At the ML-r2SCAN, quasi-harmonic to first order level, Co$_5$Hf$_{12}$N$_{13}$Pt$_2$ (P4mm, No. 99) shows a mean linear thermal expansion at 300 K by r2SCAN of 6.9 10⁻⁶/K.
At the ML-HSE level, the (101) surface of BaLa2GeO5 (P4/mbm) (from the bulk band edges) shows an ionization energy of 4.28 eV.